Learned estimates of DFT results (not simulated directly).

Compound & Space group & Case & Method & Remark & Result \\
\hline
Rb4KNi3I12 & Im-3m & - & ML-r2SCAN meta-GGA & - & plasma frequency 1.29 eV \\
InxGa1−xAs (x = 0.1875)/ZnxCd1−xS (x = 0.5625) heterojunction, pseudomorphic on ZnSe(110) & - & - & ML-HSE06 + SOC & this method failed a lab check & electron barrier from the first layer into the second -0.08 eV \\
Ca2MgGa5Si & P4mm & - & ML-r2SCAN meta-GGA & - & energy of formation -0.37 eV/atom \\
tetragonal TaP (001)/rhombohedral MoS2 (0001) stack & - & - & ML-r2SCAN+rVV10 with HSE06 band edges & this method failed a lab check & electron barrier 0.63 eV \\
PbYF7 & #8 & - & ML-HSE06 hybrid DFT & - & predicted band gap 4.75 eV \\
Ni18Co2Fe9Zr & #6 & - & ML-r2SCAN meta-GGA & - & bulk modulus 198 GPa \\
PdAu3Bi4 & Pmm2 & (100) surface & ML-RPBE & - & adsorption energy of N by RPBE 1.94 eV \\
Be2Si2C3 & #119 & - & ML-GW (G₀W₀@r2SCAN) & - & predicted band gap 1.95 eV \\